Neural-network predictions for known or invented materials

| Crystal | Symmetry | Method | Remark | Highest optical phonon frequency at Γ [cm⁻¹] |
|---|---|---|---|---|
| jalpaite Ag3CuS2 | - | ML-r2SCAN+rVV10 | without LO-TO splitting | 366 |
| SnH5C2AsO3 | Cc | ML-r2SCAN+rVV10 | without LO-TO splitting | 3100 |
| triclinic ordered RbBa0.5Sr0.5TaTiO6 | P-1 | ML-DFT (r2SCAN) | without LO-TO splitting | 883 |
| trigonal SrLa8MgCu2Ge17 | P3m1 | ML-DFT (r2SCAN) | without LO-TO splitting | 260 |
| tetragonal ScAgMoO6 | P42nm | ML-r2SCAN+U | without LO-TO splitting | 798 |
| monoclinic Ba3WO6 | P21/c | ML-r2SCANh | without LO-TO splitting | 786 |
| rhombohedral Zr7C2 | R3m | ML-DFT (r2SCAN) | without LO-TO splitting | 522 |
| monoclinic ordered Mg1.75Hg0.25MnSe3 | Pm | ML-DFT (r2SCAN) | without LO-TO splitting | 309 |
| monoclinic Tl3ScSe3 | P21/m | ML-DFT (r2SCAN) | without LO-TO splitting | 230 |
| tetragonal Gd2O2Se | I4/mmm | ML-DFT (r2SCAN) | without LO-TO splitting | 511 |
| CaAs2O6 | P63/mcm | ML-DFT (r2SCAN) | without LO-TO splitting | 768 |
| hexagonal ZnZrO3 | P63mc | ML-DFT (r2SCAN) | without LO-TO splitting | 717 |
| monoclinic Na2BiInSe4 | P2/c | ML-DFT (r2SCAN) | without LO-TO splitting | 200 |
| RbUOBr4 | C2/m | ML-DFT (r2SCAN) | without LO-TO splitting | 504 |
| monoclinic KBa3Ga2As6 | P21/m | ML-r2SCAN+rVV10 | without LO-TO splitting | 277 |
| tetragonal Ti2Co2AlSb | I-42d | ML-DFT (r2SCAN) | without LO-TO splitting | 362 |
| tetragonal SnTiO3 | I4/m | ML-DFT (r2SCAN) | without LO-TO splitting | 802 |
| orthorhombic DyCo3P2 | Pmmn | ML-DFT (r2SCAN) | without LO-TO splitting | 438 |
| CsRh6Te2 | P1 | ML-DFT (r2SCAN) | without LO-TO splitting | 241 |
| HfGaAs | Pnma | ML-DFT (r2SCAN) | without LO-TO splitting | 242 |
| Al2O5 | Cc | ML-r2SCAN+rVV10 | without LO-TO splitting | 1162 |
| LiGeLaO3 | P63 | ML-hybrid DFT (HSE06) | without LO-TO splitting | 732 |
| trigonal YScPd3 | P31m | ML-DFT (r2SCAN) | without LO-TO splitting | 219 |
| trigonal ZnIn4S5 | P-3m1 | ML-HSE06+D3 | without LO-TO splitting | 332 |
| monoclinic Na5MnS4 | P21/c | ML-r2SCAN+U | without LO-TO splitting | 353 |
| rhombohedral Ca3Sm4O9 | R32 | ML-hybrid DFT (HSE06) | without LO-TO splitting | 635 |
| monoclinic C5H9NO2RaS | P21 | ML-r2SCAN+rVV10 | without LO-TO splitting | 3415 |
| cubic TiN | Fm-3m | ML-DFT (r2SCAN) | without LO-TO splitting | 504 |
| trigonal LiGa2AgTe2SeS | P3 | ML-HSEsol | without LO-TO splitting | 400 |
| trigonal RbNbO3 | P-31c | ML-r2SCANh | without LO-TO splitting | 817 |
| trigonal SrCoMgO6 | P312 | ML-r2SCAN+U | without LO-TO splitting | 772 |
| tetragonal Ag2HfGeO5 | P41 | ML-DFT (r2SCAN) | without LO-TO splitting | 820 |